Machine-learning estimates, not calculations

Q: What does ML-predicted r2SCAN+rVV10 give for delafossite PtCoO₂(011̄2) covered by cubic LaMg₂(110)?
A: The interface separation energy is 3.11 J/m².

Q: What does ML-predicted r2SCAN+rVV10 give for P42/mnm Ti2N(110) on Pm-3m Ni3Si(100)?
A: The interface separation energy is 4.74 J/m².

Q: What does ML-predicted r2SCAN+rVV10 give for orthorhombic Zr₂Se(110) covered by orthorhombic dicobalt silicide (100)?
A: The interface separation energy is 4.5 J/m².

Task: estimate the ML-predicted r2SCAN+rVV10 result for aluminum(111)/rock salt-type sodium fluoride (001) (remark: this method failed a lab check: a work of adhesion's change between two substrates).
Answer: work of interfacial separation per unit area 0.32 J/m²

Task: estimate the ML-predicted r2SCAN+rVV10 result for Im-3m Nb(111) on Pm-3m ThTe(100).
Answer: interface separation energy 3.58 J/m²

Task: estimate the ML-predicted r2SCAN+rVV10 result for cubic scandium trialuminide (110) covered by antifluorite diiridium phosphide (110).
Answer: interface separation energy 4.29 J/m²

Q: What does ML-predicted r2SCAN+rVV10 give for orthorhombic bismuth metasilicate (100) covered by cubic silicon(110)?
A: The interface separation energy is 2.17 J/m².

Q: What does ML-predicted r2SCAN+rVV10 give for orthorhombic antiperovskite Sr₃SiO(010) covered by spinel zinc thioaluminate (100)?
A: The interface separation energy is 2.22 J/m².

Task: estimate the ML-predicted r2SCAN+rVV10 result for I4/mcm Pt3Ge(101) on I4/mcm Mo5Si3(110).
Answer: interface separation energy 4.09 J/m²

Q: What does ML-predicted r2SCAN+rVV10 give for tetragonal zirconia(100) covered by α-Cr₂O₃(011̄2)?
A: The interface separation energy is 1.56 J/m².

Task: estimate the ML-predicted r2SCAN+rVV10 result for orthorhombic dicalcium germanide (011) covered by hexagonal nickel antimonide (101̄0) (remark: this method failed a lab check: work of separation).
Answer: interface separation energy 1.62 J/m²

Task: estimate the ML-predicted r2SCAN+rVV10 result for Cmcm VB(010) on P-4m2 AlInAs2(001) [zincblende (100)] (remark: this method failed a lab check: work of separation).
Answer: interface separation energy 2.3 J/m²

Q: What does ML-predicted r2SCAN+rVV10 give for tetragonal lanthanum oxychloride (001) covered by cubic Ir₃Ge₇(100) (remark: this method failed a lab check: work of separation)?
A: The interface separation energy is 0.45 J/m².

Q: What does ML-predicted r2SCAN+rVV10 give for P-6m2 NbN(10-10) on Pm-3m NdCd(110)?
A: The interface separation energy is 2.34 J/m².

Q: What does ML-predicted r2SCAN+rVV10 give for orthorhombic ZrGeTe₄(010) covered by perovskite yttrium scandate (100)?
A: The interface separation energy is 0.39 J/m².

Task: estimate the ML-predicted r2SCAN+rVV10 result for nickel(001)/CrB-type tantalum monoboride (101) (remark: this method has passed no lab check, and failed one on pairs that react).
Answer: work of interfacial separation per unit area 4.69 J/m²